La2ZnPdO6 (space group P21/c) by ML-DFT (r2SCAN) => vibrational Helmholtz energy A_vib at 200 K 43 meV per atom
SrLa2Fe (space group R3m) by ML-DFT (r2SCAN) => minimum plasma frequency 1.5 eV
ordered Mg0.75Hg0.25S (space group P-43m, #215), O interstitial (O_i) by ML-r²SCAN, against HSE06's band edges => min(ET − EV, EC − ET) for the deepest defect level 0.9 eV
CoAl(110) in contact with rock salt-type HfC(001) by ML-r²SCAN+rVV10 => interfacial distance 2.0 Å
AcV3B4O12 (space group R3, #146) by ML-r²SCAN+U shifted to the HSE06 gap => optical birefringence at 589 nm 0.08
Mg2Si(111) grown on BAs(110) by ML-r²SCAN+rVV10 with HSE06 band edges => conduction band offset (Mg2Si relative to BAs) -1.0 eV
LaAgTe2 (space group C2/m, #12) by ML-r²SCAN+rVV10 => vibrational Helmholtz energy A_vib at 298 K -69 meV per atom
Sn3Zn4Al3Mg8 (space group P-6m2, #187) by ML-DFT (r2SCAN) => C_abs/V of a small sphere in water (400–700 nm) 7.2 μm²/μm³